Approximate values from a learned model (not first-principles results)

With an ML model of a dielectric-dependent hybrid + SOC, we obtain for the interface of Ba0.5Sr0.5Hf0.25Sn0.75O3 with silver niobate, strained to K0.5Ag0.5Ta0.25Sb0.75O3 (001) (remark: this method failed a lab check) a hole barrier from the first layer into the second of -1.36 eV.
With ML-r²SCAN+rVV10 with HSE06 band edges, we obtain for a substitutional Al impurity at the Cu site in monoclinic Cu3Ga3Te4Se2 [C2, #5] (defect formation energy minimized over growth conditions) (remark: further charges may be stable) a formation energy with Fermi level in mid gap of 1.56 eV.
With ML-r²SCAN+rVV10, we obtain for rhombohedral Sb4Te3(10-11) surface [R-3m, #166] a surface energy of 0.47 J/m2.
Calculations on orthorhombic Sn2S4Br2O19 [P2_12_12_1, #19] with ML-HSE06 yield an estimated band gap of 4.32 eV.
Calculations on triclinic TlTeI3 [P1, #1] with ML-r²SCAN yield an electronic permittivity by r2SCAN of 7.14.
Calculations on monoclinic U8Ga2Ge [C2/m, #12] with ML-r²SCAN yield a bulk modulus of 95 GPa.
With ML-r²SCAN and HSE06, we obtain for monoclinic K2Rb2SnPbF8 [Pm, #6] a static dielectric constant of 10.0.
With ML-r²SCAN with hybrid band edges, we obtain for a SiGe3 channel with an a-Mg0.7Al0.3O1.15 dielectric (remark: a learned potential made the glass; this method failed a lab check) an electron barrier of 2.20 eV.
With ML-r²SCAN, we obtain for rhombohedral Tl2Ca3Sr2Te4Se2 [R-3m, #166] an electronic permittivity of 6.41.
With ML-r²SCAN, we obtain for a neutral O vacancy in K7Ta8O24 [R3] (O-rich) a formation energy of -0.13 eV.
With ML-r²SCAN, we obtain for antifluorite dicalcium germanide(331) surface (from the bulk band edges) an ionization energy of 3.32 eV.
With ML-PBEsol, we obtain for tetragonal Ca9Al3Zn4Ag18Ru2 [P4/mmm, #123] a bulk modulus of 70 GPa.
Calculations on SiO2/HfO2 (amorphous, oxide dipole layer with Ho/In = 75/25) with ML-r²SCAN (remark: a learned potential made the glass; this method failed a lab check; the HfO2 is largely crystalline) yield a threshold shift of -0.281 V.
With an ML model of the study of a defect (r²SCAN+rVV10, against HSE06's band edges), we obtain for O on Se's site in Cd3ZnSe4 [P-43m] (remark: further charges may be stable) a defect's formation energy in mid-gap, under the growth that favours it of 0.84 eV.
With ML-r²SCAN+rVV10 with HSE06 band edges, we obtain for the calcium fluoride (111)–titanium aluminide (101) interface an electron barrier of 2.81 eV.
With ML-r²SCAN, we obtain for tetragonal ScKTe2(001) surface [P-42_1m, #113] an ionization energy of 2.48 eV.
Calculations on tetragonal KLiBeS2 [I-4m2, #119] with ML-r²SCAN yield a mean electron effective mass of 0.51 m_e.
Calculations on non-crystalline Si-La-O (cation ratio Si:La = 55:45) with ML-r²SCAN+rVV10 (remark: a learned potential made the glass) yield a density of 4.44 g/cm³.
Calculations on Ti vacancy in Zr5Ti7O24 [P2] with ML-r²SCAN with HSE06 band edges (remark: further charges may be stable) yield a transition level above valence band (+1/0) of 1.33 eV.
With ML-HSE06, we obtain for orthorhombic Sr2VO4I(100) surface [Pbcm, #57] (from the bulk band edges) an ionization energy of 6.93 eV.
With ML-r²SCAN+rVV10 with HSE06 band edges, we obtain for a titanium carbide (100) contact on CdZnTe2(001) [zincblende (100)] (remark: this method failed a lab check) an electron barrier of 1.36 eV.
Calculations on an Y5Si3(10-10) contact on CZTSe(100) with ML-r²SCAN+rVV10 with HSE06 band edges (remark: this method failed a lab check) yield an electron barrier of 0.05 eV.
Calculations on As on the P site in orthorhombic AsPSe3 [Pnn2, #34] with ML-DD-RSH-CAM (remark: further charges may be stable) yield a transition level above valence band (+1/0) of 0.22 eV.
Calculations on amorphous Si41Sr33Cu26 oxide with ML-r²SCAN (remark: a learned potential made the glass) yield a formation energy of -2.80 eV/atom.
Calculations on non-crystalline Si32.3Al5.3O42.5N20 with ML-HSE06 (remark: a learned potential made the glass) yield an estimated gap with tail states of 4.82 eV.
Calculations on orthorhombic Be3Co2O7 [Cmc2_1, #36] with ML-r²SCAN+U yield a mean electron effective mass of 3.1 m_e.
With ML-r²SCAN+rVV10 with HSE06 band edges, we obtain for a lanthanum tristannide (111) contact on SrCuAs(11-20) (remark: this method failed a lab check) an electron barrier of 0.42 eV.
With ML-r²SCAN, we obtain for the Bi–C antisite pair in rhombohedral Zr2CBi2 [R-3m, #166] (charge: 0) an energy to exchange two nearby atoms of 4.39 eV.
Calculations on monoclinic lithium triniobate (LiNb3O8) [P2_1/c, #14] with ML-HSE06 yield an electronic permittivity of 4.71.
Calculations on the interface of strontium stannate with sodium antimonate, strained to SrZrO3 (001) with an ML model of a dielectric-dependent hybrid + SOC (remark: this method failed a lab check) yield an electron barrier from the first layer into the second of -1.46 eV.
Calculations on non-crystalline indium-antimony-sulfur (61 at.% In, 4 at.% Sb and 35 at.% S) with ML-r²SCAN+rVV10 (remark: a learned potential made the glass) yield a Young's modulus of 39.5 GPa.
With ML-HSE06, we obtain for cubic Zn27O26Se [F-43m, #216] a formation energy of -1.48 eV/atom.